## (01-18)-oriented Cr2Ru2SiTi surface [R3m]
ML-r2SCAN results
E_surf: 2.49 J/m^2

## Ba5Ca2 [C2/c]
ML-r2SCAN results
intraband plasma frequency: 1.08 eV

## Al3C3La [R3m]
ML-r2SCAN results
bulk modulus B: 145 GPa

## amorphous SiO2/HfO2 with a mixed-oxide dipole layer (75% La, 25% Sc)
ML-r2SCAN results
remark: a learned potential made the glass; this method failed a lab check; the HfO2 is largely crystalline
Vth shift: -0.540 V

## F3HgO [C2/m]
ML-r2SCAN+U+rVV10 results
mh*: 4.0 m0

## O4SY [C2/m]
ML-DD-RSH-CAM with spin-orbit coupling results
predicted band gap: 8.63 eV

## (100)-oriented Ge20N32NiZn7 surface [C2/m]
ML-r2SCAN results
ionization energy: 4.91 eV

## O4SiSr2 [Pnma], Sr vacancy (V(Sr)) diffusion, ion charge: 2, path: the easiest
ML-HSE06 on a learned potential's paths results
diffusion energy barrier: 1.03 eV

## junction between β-Ga2O3 and β-AlInxGa1−xO3 (x = 0.25), strained to β-Al1.25In0.5Ga0.25O3 (−201)
an ML model of a dielectric-dependent hybrid+SOC results
remark: this method failed a lab check
barrier height for electrons going from β-Ga2O3 to β-AlIn0.25Ga0.75O3: 0.66 eV

## AlAs0.875Sb0.125/Ga on Al0.125Ga0.875Sb(001)
ML-HSE06+SOC results
remark: this method failed a lab check
barrier height for holes going from AlAs0.875Sb0.125 to Ga: -0.58 eV

## Cu3MnO16P4 [Pm]
ML-r2SCAN+U results
predicted band gap: 0.11 eV

## Cr2RuS5 [P-1]
ML-HSE06 results
predicted band gap: 0.74 eV

## BaO9Zr4 [P4/nmm]
ML-PBEsol+U results
high-frequency dielectric constant: 4.87

## NaCl(110)/AlF3(0001) heterostructure
ML-r2SCAN+rVV10 with HSE06 band edges results
barrier height for holes going from NaCl to AlF3: 3.88 eV

## PbThCr10Re2Se6S10 [P-1]
ML-r2SCAN results
predicted band gap: 0.75 eV

## Ge2Pb3S10Sr [Pmm2]
ML-HSE06 results
predicted band gap: 2.16 eV

## As2Ca2Se6 [P2_1/c], (As_Se + Se_As) defect complex, charge: 0
ML-r2SCAN results
formation energy of a close antisite pair: 2.36 eV

## non-crystalline Fe72Nb21C7
ML-r2SCAN results
remark: a learned potential made the glass; the modulus is about 15% above a fully relaxed glass's
Young modulus: 143 GPa

## Al3GaN4 [P3m1], N vacancy, in the growth environment that most promotes this defect
ML-r2SCAN+rVV10 with HSE06 band edges results
remark: further charges may be stable
defect formation energy with EF halfway between the VBM and CBM: 2.40 eV

## SrSe(100) covered by Ba2ZnSb2(010)
ML-r2SCAN+rVV10 results
remark: this method failed a lab check
work of separation (WoS): 0.53 J/m^2

## 1L GaTe supported on AuIn2(111)
ML-r2SCAN+rVV10 with HSE06 band edges results
remark: this method failed a lab check
n-type SBH: 0.59 eV

## Ca2CuGaO3Se [P4/nmm], substitutional Mg on the Cu site
ML-HSE06 results
remark: further charges may be stable
(+/0) level relative to the valence band maximum: 1.98 eV

## La3AlGa2Te3As7 [P-1], Ga vacancy
an ML model of the study of a defect (r2SCAN, against HSE06's band edges) results
remark: further charges may be stable
energy of formation of the defect with the Fermi energy at the gap centre, in the growth limit that favours it: 1.35 eV

## amorphous Sn71Hf17Si12 oxide
ML-r2SCAN+rVV10 results
remark: a learned potential made the glass
formation energy relative to the pure elements: -2.19 eV/atom

## (HfO2)0.481(TiO2)0.426(Y2O3)0.093 glass
ML-r2SCAN+rVV10 results
remark: a learned potential made the glass
Young modulus: 133 GPa

## PtAl(100) covered by Hf2Si(101)
ML-r2SCAN+rVV10 results
remark: this method failed a lab check
work of separation (WoS): 3.18 J/m^2

## (101)-oriented Ag9Ni2Sr surface [I4_1/amd]
ML-PBEsol results
electron work function: 3.83 eV

## CaMn2O5 [Pbca]
ML-HSE06 results
predicted band gap: 3.28 eV

## NOSe2Tb3 [C2/m], substitutional vanadium on the Tb site
ML-HSE06 results
remark: further charges may be stable; 4f levels left out
(+/0) level relative to the valence band maximum: 1.49 eV

## AgBa2H2InP2 [Pmna]
ML-HSE06 results
predicted band gap: 1.66 eV

## W4Ru5Ge [Pm]
ML-r2SCAN results
ΔHf: -0.04 eV/atom

## (106)-oriented Bi3Br2O4Rb surface [Amm2], from the bulk band edges
ML-r2SCAN results
ionization energy: 5.98 eV